SrNd3Os4Al12 (space group Imm2), neutral Nd vacancy, Nd-rich
functional: ML-r²SCAN
formation energy: 3.91 eV

AlFeO3 (space group R-3), neutral vacancy on the O sublattice, μ_O at the O-rich limit
functional: ML-r²SCAN
formation energy: 4.89 eV

LaAsSe (space group P-3m1), neutral vacancy on the As sublattice, μ_As at the As-rich limit
functional: ML-r²SCAN
formation energy: 0.76 eV

SrCu2Sb2 (space group P-6), neutral Cu vacancy, Cu-rich
functional: ML-r²SCAN
formation energy: -0.09 eV

NdAlGe2 (space group Cmcm), neutral Al vacancy, Al-rich
functional: ML-r²SCAN
formation energy: 0.51 eV

Sr4Ge3ZrO12 (space group P-1), neutral vacancy on the O sublattice, μ_O at the O-rich limit
functional: ML-r²SCAN
formation energy: 3.98 eV

Mn2(SbO4)Br (space group Pna21), neutral vacancy on the O sublattice, μ_O at the O-rich limit
functional: ML-r2SCAN+U
formation energy: 2.65 eV

ZrZn2Si (space group P4/mmm), neutral Si vacancy, Si-rich
functional: ML-r²SCAN
formation energy: 1.50 eV

MnNiAl4O8 (space group R3m), neutral vacancy on the O sublattice, μ_O at the O-rich limit
functional: ML-r²SCAN
formation energy: 5.79 eV

SmAgO2 (space group R-3m), neutral vacancy on the O sublattice, μ_O at the O-rich limit
functional: ML-r2SCAN+U
formation energy: 4.58 eV

K2AgVSe4 (space group Fddd), neutral Ag vacancy, Ag-rich
functional: ML-r2SCAN+rVV10
formation energy: 1.11 eV

CuGa2VN4 (space group Pm), neutral vacancy on the vanadium sublattice, μ_V at the V-rich limit
functional: ML-r²SCAN
formation energy: 6.62 eV

SrZr5Ti5NiO22 (space group Cc), neutral vacancy on the Ti sublattice, μ_Ti at the Ti-rich limit
functional: ML-r²SCAN
formation energy: 13.07 eV

W5Ge3 (space group I4/mcm), neutral W vacancy, W-rich
functional: ML-r²SCAN
formation energy: -0.29 eV

ordered NdTe0.5Se0.5 (space group R3m), neutral vacancy on the Nd sublattice, μ_Nd at the Nd-rich limit
functional: ML-r2SCAN+rVV10
formation energy: 2.07 eV

MgSb3 (space group Pm-3m), neutral vacancy on the Sb sublattice, μ_Sb at the Sb-rich limit
functional: ML-r²SCAN
formation energy: 0.05 eV

Ra2ZrTaO6 (space group R-3m), neutral vacancy on the Zr sublattice, μ_Zr at the Zr-rich limit
functional: ML-r²SCAN
formation energy: 1.92 eV

GeV3N4 (space group Pm-3m), neutral N vacancy, N-rich
functional: ML-r²SCAN
formation energy: 0.23 eV

SrLa3VO8 (space group Cmcm), neutral O vacancy, O-rich
functional: ML-r²SCAN
formation energy: 5.11 eV

ZrTiMn4 (space group P63mc), neutral Zr vacancy, Zr-rich
functional: ML-r²SCAN
formation energy: 3.87 eV

MgMnGeO4 (space group Pnma), neutral O vacancy, O-rich
functional: ML-r2SCAN+U
formation energy: 4.01 eV

Mg3AlC (space group Pm-3m), neutral vacancy on the C sublattice, μ_C at the C-rich limit
functional: ML-r²SCAN
formation energy: 0.53 eV

Ca2B2O5 (space group P-1), neutral vacancy on the O sublattice, μ_O at the O-rich limit
functional: ML-r²SCAN
formation energy: 6.09 eV

Ba3Ru2P4 (space group P-1), neutral vacancy on the Ru sublattice, μ_Ru at the Ru-rich limit
functional: ML-r²SCAN
formation energy: 1.57 eV

V2SiO4 (space group Pnma), neutral vacancy on the vanadium sublattice, μ_V at the V-rich limit
functional: ML-r2SCAN+U
formation energy: 1.32 eV

CrMn2CoN (space group P4/mmm), neutral vacancy on the N sublattice, μ_N at the N-rich limit
functional: ML-r²SCAN
formation energy: 1.69 eV

Mg2TiSn2Se8 (space group P212121), neutral vacancy on the Ti sublattice, μ_Ti at the Ti-rich limit
functional: ML-r2SCAN+rVV10
formation energy: 5.91 eV

FeCo3Pt (space group P21/m), neutral vacancy on the Co sublattice, μ_Co at the Co-rich limit
functional: ML-r²SCAN
formation energy: 1.43 eV

ZrMnF6 (space group P2/c), neutral F vacancy, F-rich
functional: ML-r2SCAN+rVV10
formation energy: 6.24 eV

ZnAlSiN3 (space group Cc), neutral Si vacancy, Si-rich
functional: ML-r²SCAN
formation energy: 10.62 eV

Ti2GeF3 (space group Pmmn), neutral vacancy on the Ti sublattice, μ_Ti at the Ti-rich limit
functional: ML-r²SCAN
formation energy: 1.83 eV

Sr2ZrO4 (space group P42/ncm), neutral O vacancy, O-rich
functional: ML-r²SCAN
formation energy: 6.61 eV